crystal  space group  method  elastic modulus (E) [GPa]
Fe4ZnPd5  P4/mmm  ML-r²SCAN  180
Li7N6ScZr2  P-31m  ML-r²SCAN  279
GaSrTa  P2_13  ML-r²SCAN  63
Cu6Sc2Te5S3  Pm  ML-r²SCAN  47
Ge24SSe7Te16  P-3m1  ML-r2SCAN+rVV10  75
Ti3Hg3SiP2  P-62m  ML-r2SCAN+rVV10  101
MnN5Ti4Zr  P4/nmm  ML-GGA-PBEsol  431
YPd6Ge  Fm-3m  ML-GGA-PBEsol  144
La3SSc5  P6_3/mcm  ML-r²SCAN  71
Ni2P4Zn2Zr3  P-3m1  ML-r²SCAN  177
EuZn2As2  P-3m1  ML-r²SCAN  95
Ti4ZrNi  C2/m  ML-r²SCAN  123